The following values are all machine-learning estimates of the named functional's results, rather than calculations or measurements. Some random noise has been added.

If ML-HSE is used for a defect pair of an interstitial Ag atom and an interstitial Co atom in zinc-blende Si0.5Ge0.5 (an ordered alloy), the resulting binding energy (positive if they attract) (between neutral defects) is 0.8 eV.
Going by ML-HSE, the complex binding energy for neutral pair from neutral constituents (positive means attraction) for a vacancy of Zr next to Bi on Zr's site in HfZrO4 (Pc, an ordered alloy) should be 3.3 eV.
If you need the binding energy of the complex for neutral defects (isolated defects minus complex) for a defect pair of Zr-site Sn and O-site Bi in zircon-type ZrSiO<sub>4</sub>, ML-HSE gives about 0.8 eV.
The ML-HSE result for the interstitial trapping energy (energy before capture minus energy after, neutral charge states throughout) of the complex formed when chromium at an interstitial site joins the Zn3V cluster in diamond-cubic Ge (Fd-3m) is 1.9 eV.
If you need the neutral-interstitial binding energy for diamond cubic elemental silicon containing the H_i defect attached to a vacancy with one Ga on neighbouring lattice sites, ML-HSE gives 2.4 eV.
Question: For a defect pair of a silicon vacancy and a tantalum atom occupying a silicon lattice site in zinc-blende SiGe (chemically ordered alloy), what is the binding energy for neutral pair from neutral constituents (positive = bound) in ML-HSE? Answer: 2.5 eV.
The ML-HSE number for the trapping energy (energy released when the neutral cluster binds one more neutral interstitial) of Si containing a single niobium interstitial attached to the vacancy-dopant cluster Ga3V is 1.5 eV.
The ML-r2SCAN+rVV10 number for the relaxed film-substrate work of separation of the tantalum(110)/alumina(100) (β-gallia type) interface after the addition of sulfur at a coverage of 0.89 ML (remark: this method failed a lab check: a work of adhesion's change between two substrates) is about 0.4 J/m^2.
With the ML-HSE functional, the binding energy E_b (isolated defects minus complex) for neutral defects for a Se–Al defect pair (SeGe–AlGe) in zinc-blende SiGe (alloy in an ordered configuration) works out to 1.18 eV.
ML-HSE | the complex formed by an interstitial Al atom and a C dopant on an O site (Al(i)–C(O)) in wurtzite ZnO (#186) | binding energy Eb for neutral defects (positive if bound) | 4.05 eV
With the ML-HSE functional, the binding energy of the complex for neutral pair from neutral constituents (energy released on pairing) for a complex of bismuth on a lattice site and molybdenum on a lattice site in germanium works out to 1.04 eV.
Evaluating the dopant segregation energy for a single palladium interstitial located at the SiGe(110)/rhodium germanide (MnP type) boundary (remark: an idealized interface) with ML-r²SCAN gives -1.7 eV.
